La6Hf4Cu5Se2N3 (space group P-3m1); ML-r²SCAN; ΔH_f -1.0 eV atom⁻¹
CaAlZn3Ga16Rh3 (space group Pmma); ML-r²SCAN; ΔH_f -0.3 eV atom⁻¹
YRh2Si3 (space group I4/mmm); ML-GGA-PBEsol; ΔH_f -0.9 eV atom⁻¹
Ba7CaAl12GeO24 (space group R3m); ML-r²SCAN; ΔH_f -3.1 eV atom⁻¹